Task: estimate the ML-r2SCAN result for the (121) facet of CsAs₂Cl₇ (Pnma).
Answer: surface formation energy 0.1 J/m^2

Q: What does ML-r2SCAN give for the (1110) facet of BaCoRhAs₂ (I4̄m2)?
A: The surface formation energy is 0.8 J/m^2.

Q: What does ML-r2SCAN give for the (112̄) facet of Zn₂P₇ (C2/m)?
A: The surface formation energy is 0.6 J/m^2.

Task: estimate the ML-r2SCAN+rVV10 result for the (0001) facet of TlNpCl₆ (P3̄1c).
Answer: surface formation energy 0.1 J/m^2